{"compound": "two-layer Nb2PtS6", "method": "ML-r²SCAN+rVV10", "remark": "this method failed a lab check", "separation work [J m-2]": 0.352}
{"compound": "two-layer AlSe", "method": "ML-r²SCAN+rVV10", "remark": "this method failed a lab check", "separation work [J m-2]": 0.224}
{"compound": "two-layer MnCl2", "method": "ML-r²SCAN+rVV10", "remark": "this method failed a lab check", "separation work [J m-2]": 0.188}
{"compound": "two-layer ZrOS", "method": "ML-r²SCAN+rVV10", "remark": "this method failed a lab check", "separation work [J m-2]": 0.344}
{"compound": "bilayer TaNi2Cl3", "method": "ML-r²SCAN+rVV10", "remark": "this method failed a lab check", "separation work [J m-2]": 0.260}
{"compound": "two-layer InGeSe3", "method": "ML-r²SCAN+rVV10", "remark": "this method failed a lab check", "separation work [J m-2]": 0.256}
{"compound": "bilayer FeBr3", "method": "ML-r²SCAN+rVV10", "remark": "this method failed a lab check", "separation work [J m-2]": 0.202}
{"compound": "two-layer SrHCl", "method": "ML-r²SCAN+rVV10", "remark": "this method failed a lab check", "separation work [J m-2]": 0.374}
{"compound": "bilayer CuTe2I", "method": "ML-r²SCAN+rVV10", "remark": "this method failed a lab check", "separation work [J m-2]": 0.301}
{"compound": "bilayer HfS2", "method": "ML-r²SCAN+rVV10", "remark": "this method failed a lab check", "separation work [J m-2]": 0.273}
{"compound": "bilayer CdBr2", "method": "ML-r²SCAN+rVV10", "remark": "this method failed a lab check", "separation work [J m-2]": 0.185}
{"compound": "two-layer CoPS3", "method": "ML-r²SCAN+rVV10", "remark": "this method failed a lab check", "separation work [J m-2]": 0.294}